Estimates, from a fitted model

Columns: ML-estimated lattice constant a [Å]; ML-estimated Debye temperature [kelvin]
LaCuSSi [P4/nmm] | 4.185, 360
Y2GeBr2 [R-3m] | 4.119, 230
PPd5O [P4/mmm, No. 123] | 4.497, 250
ScBe13 [Fm-3c, No. 226] | 8.71, 1100
Tl3PbSb3S7 [Fm-3m, No. 225] | 6.153, 170
CsTi2YO6 [Pa-3, No. 205] | 6.60, 470
CeSi4Sb12 [Im-3, No. 204] | 10.71, 230
W7NCl12 [R-3, No. 148] | 12.25, 160
Tl2SeCl6 [Fm-3m, No. 225] | 9.47, 150
CoMnN [P42/mmc] | 4.187, 490
Cu2ZrMn [Fm-3m] | 6.34, 320
La2Zr2Se7 [Fd-3m, No. 227] | 11.32, 240
Nd3GaN [Pm-3m, No. 221] | 4.871, 280
CuAl0.6Cr0.4O2 [R-3m] | 3.025, 540
HfRuIn [P-62c, No. 190] | 7.60, 280
Ag0.92Cu0.08Cl [Fm-3m] | 6.99, 160
Ti2Fe0.96Ta0.04Ru [Pm-3m, No. 221] | 3.357, 490
AlHgNd4 [I-4] | 8.66, 170
Pt0.81Mg0.19 [Fm-3m] | 5.985, 260
Fe0.8Os1.2P [P-62m] | 6.052, 370
Au2SiIr5B2 [P4/mbm, No. 127] | 8.43, 250
Zr3AlC [Pm-3m, No. 221] | 4.258, 440
PtFe2Sb2(VO4)6 [R-3, No. 148] | 8.98, 400
YCo3C [Pm-3m, No. 221] | 3.894, 430
V2Sb2RuPd [I-42d] | 6.70, 270
Ba0.4Sr0.6SnF4 [P4/nmm] | 4.564, 250
Li3RhCl6 [P-31c] | 6.67, 270
Ca(PtZn)2 [I4/mmm, No. 139] | 4.484, 220
Sm3TlN [Pm-3m, No. 221] | 4.894, 270
Ce2SrCrCl2 [R3] | 7.85, 200
Tl2RuTb6 [P-62m, No. 189] | 9.23, 180
SrFe0.43Ni0.57O3 [Pm-3m, No. 221] | 4.326, 450